* Ge1 La2 Li6 in P-62m: ML-r2SCAN meta-GGA E_f -0.21 eV atom⁻¹
* amorphous Ga48Ta40Sc12 oxynitride with 36% N: ML-r2SCAN meta-GGA (remark: a learned potential made the glass) estimated E_gap (incl. tail states) 2.72 eV
* Zr(0001)/berlinite-structured GaPO4(01−12) interface: ML-r2SCAN+rVV10 (remark: this method failed a lab check) W_sep 2.84 J/m²
* InAlP (In fraction 0.1875)/In0.0625Al0.9375As0.5625P0.4375 interface on GaAs(001): ML-HSE06 + SOC (remark: this method failed a lab check) barrier height for electrons going from In0.1875Al0.8125P to In0.0625Al0.9375As0.5625P0.4375 0.11 eV
* O7 Sr1 Ta2 Tl2 in I4/mmm: ML-HSE06 hybrid DFT estimated band-gap energy 2.97 eV
* Ac1 S2 in C2/m: ML-r2SCAN meta-GGA electronic dielectric constant 5.44
* Hf51Zr37B12 glass: ML-r2SCAN meta-GGA (remark: a learned potential made the glass) ΔE_f 0.00 eV atom⁻¹
* Sr2Ag2US6 in C2/m: ML-r2SCAN+rVV10 estimated band-gap energy 0.62 eV
* Mg2BrCl3 in R-3m, Al on Mg's site: ML-r2SCAN+rVV10 with HSE06 band edges (remark: further charges may be stable) (+1/0) defect level above the top of the valence band 4.93 eV
* Ag2CuV2O7 in Cc: ML-r2SCAN meta-GGA elastic shear modulus 18.5 GPa
* Ge1 In1 Se1 in Pnma, 300 K: ML-r2SCAN+rVV10 isotopically pure κ_ph 7.1 W/m-K
* Sb1 Zr5 in Cmmm: ML-r2SCAN meta-GGA estimated band-gap energy 0.00 eV
* La3 S6 Sc1(011) surface in Pnnm, from the bulk band edges: ML-r2SCAN+rVV10 ionization potential (IP) 5.22 eV
* Co17 Mo12 in R-3m: ML-r2SCAN meta-GGA estimated band-gap energy 0.00 eV
* Se1 Sn1 Y1(110) surface in P4/nmm: ML-r2SCAN+rVV10 work function φ 3.70 eV
* amorphous As4S33Hf63: ML-r2SCAN+rVV10 (remark: a learned potential made the glass) E 123 GPa
* Ir1 O3 Ru1 in P1: ML-r2SCAN meta-GGA E_f -0.86 eV atom⁻¹
* MgScAs2H10C10Cl5 in P21: ML-r2SCAN+rVV10 hole effective mass m_h* 4.5 mₑ
* Co47In8Te45 glass: ML-r2SCAN+rVV10 (remark: a learned potential made the glass) density 6.73 g/cc
* amorphous Hf97Ni3 oxynitride with 16% N: ML-r2SCAN+rVV10 (remark: a learned potential made the glass) E 158 GPa
* Bi1 P1 Sr2 Zn1 in P21/m, Li_Sr: ML-r2SCAN+rVV10 with HSE06 band edges (remark: further charges may be stable) (+1/0) defect level above the top of the valence band 0.01 eV
* rhombohedral NaYS2(10-14) grown on tetragonal ThOSe(001): ML-r2SCAN+rVV10 with HSE06 band edges barrier height for holes going from NaYS2 to ThOSe -0.18 eV
* ordered In0.5Al0.5YO3 in R-3: ML-HSE06 hybrid DFT electronic dielectric constant 3.84
* Mn3 Re2(103) surface in P4/m: ML-r2SCAN meta-GGA work function φ 4.42 eV